Calculated results with some random noise added

| Compound | Symmetry | Case | Functional | Remark | Result |
|---|---|---|---|---|---|
| diamond cubic Si | Fd-3m | C_Si-Fe_i complex | approximate HSE06 | - | ε(+1/0) referenced to the valence band edge 0.64 eV |
| monoclinic HfO2 | - | first-neighbour pair formed by La substituting for Hf and Al at a site normally held by Hf | approximate HSE06 | the host may rearrange around Al_Hf–La_Hf(0) | position of the 0/-2 level above the VBM 1.18 eV |
| 4H-SiC | - | Cl replacing a C atom | approximate HSE06 | - | (+2/+1) level measured from the valence band maximum 2.21 eV |
| α-quartz SiO2 | - | Hf in place of one Si atom next to S on the O site | approximate HSE06 | the host may rearrange around Hf_Si–S_O(+2) | transition level above valence band (+2/+1) 1.18 eV |